Approximate values: calculated results with some random noise added.

Approximate r2SCAN puts the upper bound on the 3D migration barrier for interstitial Ni diffusion in rhombohedral yttrium oxide fluoride (neutral charge state) at about 1.5 eV.
The short answer is that the approximate r2SCAN upper-bound migration energy Em parallel to the (2 0 -1) plane for interstitial F diffusion in β-gallium sesquioxide (1+ charge state) (remark: The lowest form's or the saddle's largest moves, in the smaller cell and then in HSE06, add up to over 0.8 Å, so HSE06's value is less sure; At the highest saddle the closed shell isn't the lowest electronic state) is 3.0 eV.
Result for interstitial Br diffusion in rutile tin(IV) oxide (1- charge state) (remark: In r2SCAN a form with the displaced host atom further from the guest, or the host further rearranged, lies up to 0.5 eV below the lowest compact form), approximate r2SCAN level, upper bound on the 3D migration barrier: about 0.76 eV.
With approximate r2SCAN, the upper bound on the 3D migration barrier for interstitial In diffusion in zircon-type ZrSiO4 (1+ charge state) is about 2.08 eV.
This section concerns interstitial Ta diffusion in orthorhombic disilicon dinitride oxide (2+ charge state, unpaired electrons: 3), whose upper-bound migration energy Em parallel to the (1 0 0) plane in approximate r2SCAN is 4.1 eV.
The approximate r2SCAN value of the upper-bound migration energy Em parallel to the (0 0 1) plane for interstitial N diffusion in ordered ferroelectric Hf0.5Zr0.5O2 (3+ charge state) is 1.10 eV.
For reference, the approximate r2SCAN upper-bound migration energy Em parallel to the (0 1 0) plane for interstitial Li diffusion in polar orthorhombic hafnium(IV) oxide (1+ charge state) is about 1.9 eV.
According to approximate r2SCAN, the upper bound on the 3D migration barrier for diffusion of Ta-site Cu via Ta vacancies in WC-type tantalum(III) nitride (remark: 2 of the search's elastic bands or relaxations gave no result, which could hide a lower path) equals about 4.64 eV.
The approximate r2SCAN value of the upper bound on the 3D migration barrier for interstitial Hf diffusion in α-quartz silicon(IV) oxide (4+ charge state) (remark: r2SCAN's barrier changed by +0.37 eV from the smaller supercell to the larger, so it may not be converged in the cell's size) is about 1.77 eV.
According to approximate r2SCAN, the upper bound on the 3D migration barrier for diffusion of O-site S via O vacancies in α-quartz silicon(IV) oxide (neutral charge state) (remark: At the highest saddle the closed shell isn't the lowest electronic state) equals 5.54 eV.
Our approximate r2SCAN estimate of the upper bound on the 3D migration barrier for interstitial Zn diffusion in rhombohedral yttrium oxide fluoride (2+ charge state) is about 2.8 eV.
Property: upper bound on the 3D migration barrier; system: interstitial Cl diffusion in rutile germanium(IV) oxide (1+ charge state); approximate r2SCAN value: 1.28 eV.
In this work, the upper bound on the 3D migration barrier for Ar migration by the interstitial mechanism in SnO (P4/nmm, tetragonal, charge 0) (remark: The lowest form's or the saddle's largest moves, in the smaller cell and then in HSE06, add up to over 0.8 Å, so HSE06's value is less sure) at the approximate r2SCAN level is about 1.22 eV.
